- CuNb2O6 (Pbcn, #60), Cu and Nb on each other's sites, charge: 0: ML-r2SCAN meta-GGA total energy change on exchanging the positions of two nearby atoms 1.37 eV
- (1 0 0)-oriented CoPdV2 surface (P4/mmm, #123): ML-r2SCAN meta-GGA workfunction 4.09 eV
- Ba3Cd3O14Si4 (Cm, #8): ML-r2SCAN meta-GGA E_f -2.72 eV per atom
- C14H16K2F6N6O8S2 (C2/m, #12): ML-r²SCAN+rVV10 (remark: without LO-TO splitting) ω_max(Γ) 3492 cm⁻¹